Machine-learning estimates for known or invented materials (not simulated directly):

* Sn3(P2O7)2 (C2), temperature: 300: ML-r2SCAN+rVV10 mean κ$_{lat}$ at 300 K with no phonon–isotope scattering (r2SCAN phonon BTE) 1.2 W/mK
* BaSO$_{3}$ (C2), at a temperature of 300 K: ML-r2SCAN κ$_{L}$ (isotopically pure) 1.3 W/mK
* Ti3WN6 (Cmc21), temperature: 300: ML-r2SCAN mean κ$_{lat}$ at 300 K with no phonon–isotope scattering (r2SCAN phonon BTE) 5 W/mK
* ZrSnPb$_{6}$O$_{16}$ (P2/c), temperature: 300: ML-r2SCAN mean κ$_{lat}$ at 300 K with no phonon–isotope scattering (r2SCAN phonon BTE) 7 W/mK
* Li$_{2}$Cu$_{8}$Mg$_{2}$As$_{4}$S$_{13}$ (I222), at a temperature of 300 K: ML-r2SCAN+rVV10 κ$_{L}$ (isotopically pure) 1.3 W/mK
* Al4Rh2S9 (P63/mcm): ML-r2SCAN mean κ$_{lat}$ at 300 K with no phonon–isotope scattering (r2SCAN phonon BTE) 10 W/mK
* C$_{4}$H$_{14}$I$_{6}$N$_{2}$Pb (P2$_{1}$/c): ML-r2SCAN mean κ$_{lat}$ at 300 K with no phonon–isotope scattering (r2SCAN phonon BTE) 0.6 W/mK
* CsRb$_{2}$As$_{3}$F$_{18}$ (R-3m), at a temperature of 300 K: ML-r2SCAN κ$_{L}$ (isotopically pure) 0.5 W/mK
* Sr6HgSn(BO3)6 (R-3), at 300 K: ML-r2SCAN κ$_{L}$ (isotopically pure) 1.4 W/mK
* CuInAs2Se6 (P31c), temperature: 300: ML-r2SCAN mean κ$_{lat}$ at 300 K with no phonon–isotope scattering (r2SCAN phonon BTE) 1.0 W/mK
* Sr$_{2}$GeCS$_{3}$O$_{3}$ (P1): ML-r2SCAN mean κ$_{lat}$ at 300 K with no phonon–isotope scattering (r2SCAN phonon BTE) 1.0 W/mK
* CeIn$_{2}$SbS$_{8}$ (P-1), at a temperature of 300 K: ML-r2SCAN κ$_{L}$ (isotopically pure) 2.0 W/mK